Surrogate-model predictions

ML-predicted r2SCAN+rVV10 gives Pa-3 PtP2(110) on Fd-3m ZnAl2O4(110) a work of separation W_sep of 1.54 J/m^2.
ML-predicted r2SCAN+rVV10 predicts that Mo3B2(100) on a TbPO4(110) substrate (remark: this method failed a lab check: work of separation) has a work of separation W_sep of 1.46 J/m^2.
ML-predicted r2SCAN+rVV10 predicts that LaMg3(110) on a CaCN2(01-12) substrate (remark: this method failed a lab check: work of separation) has a work of separation W_sep of 0.75 J/m^2.
ML-predicted r2SCAN+rVV10 predicts that Fm-3m Co(110) on P-3m1 TiS2(0001) (remark: this method failed a lab check: work of separation) has a work of separation W_sep of 1.7 J/m^2.
ML-predicted r2SCAN+rVV10 gives ZrSi2(001) on a RuAl(111) substrate a work of separation W_sep of 4.5 J/m^2.
ML-predicted r2SCAN+rVV10 gives P21/m Ta2Se3(10-1) on P-3m1 La2O3(0001) (remark: this method failed a lab check: work of separation) a work of separation W_sep of 0.57 J/m^2.
ML-predicted r2SCAN+rVV10 predicts that Pm-3m ZrRh3(110) on Pnma Sr3SiO(100) (remark: this method failed a lab check: work of separation) has a work of separation W_sep of 2.55 J/m^2.
ML-predicted r2SCAN+rVV10 predicts that Sr3Sn2O7(100) on a Ba2ZnO3(001) substrate has a work of separation W_sep of 0.81 J/m^2.
ML-predicted r2SCAN+rVV10 predicts that TiW(110) [bcc (110)] on a TlI(001) substrate (remark: this method failed a lab check: work of separation) has a work of separation W_sep of 1.41 J/m^2.
ML-predicted r2SCAN+rVV10 predicts that MoSi2(001) on an AuSn(10-11) substrate has a work of separation W_sep of 2.08 J/m^2.
ML-predicted r2SCAN+rVV10 predicts that CoAl(110) on an Ac(111) substrate has a work of separation W_sep of 2.66 J/m^2.
ML-predicted r2SCAN+rVV10 predicts that FeSi(110) on a DyNiSb(110) substrate has a work of separation W_sep of 3.03 J/m^2.
ML-predicted r2SCAN+rVV10 predicts that PdAs2(110) on a BaGeF6(01-12) substrate (remark: this method failed a lab check: work of separation) has a work of separation W_sep of 0.42 J/m^2.
ML-predicted r2SCAN+rVV10 predicts that Pt(100) on an YI3(0001) substrate (remark: this method failed a lab check: work of separation) has a work of separation W_sep of 0.6 J/m^2.
ML-predicted r2SCAN+rVV10 predicts that Zr2Ni(110) on a ZrTe(10-10) substrate has a work of separation W_sep of 2.13 J/m^2.
ML-predicted r2SCAN+rVV10 gives TaVO5(010) on a NaYS2(0001) substrate a work of separation W_sep of 0.59 J/m^2.